Learned estimates of DFT results for possibly hypothetical materials (not simulated directly)

Ti₂AlN in contact with H-terminated diamond(110) / ML-r2SCAN meta-GGA / interface energy: 0.59 J/m²
Nb in contact with diamond(001) / ML-r2SCAN meta-GGA / interface energy: 3.12 J/m²